ML-HSE06 predicts that F5 Ho3 Li4 O7 Sc2 (100) (P4/nmm) (from the bulk band edges) (remark: 4f levels left out) has an ionization energy of 6.0 eV. ML-r2SCAN gives Ag1 As1 Se1 (Pnma) a shear modulus μ of 12 GPa. ML-r²SCAN with hybrid band edges gives amorphous Ca0.5Tb0.5O1.5N0.17 on Ge (remark: a learned potential made the glass; this method failed a lab check; 4f levels left out) an Ec(Ca₀.₅Tb₀.₅O₁.₅N₀.₁₇) - Ec(Ge) of 2.2 eV. ML-r2SCAN gives amorphous Si60B21W19 (remark: a learned potential made the glass; the modulus is about 15% above a fully relaxed glass's) an elastic modulus (E) of 141 GPa. ML-r²SCAN+rVV10 with HSE06 band edges gives Co on Cd's site in MgCdSe2 (P-4m2) (remark: further charges may be stable) a (+/0) CTL above the VBM of 0.2 eV. ML-r2SCAN predicts that Ir3 Pd3 Ta2 (Pmmm) has a bulk modulus B of 285 GPa. ML-HSE06 gives Cd1 P4 Sc2 Sn1 (I4̄2m) a predicted band gap of 1.9 eV. ML-r2SCAN predicts that Lu2 O4 Sr1 (Pnma) has an εs of 17.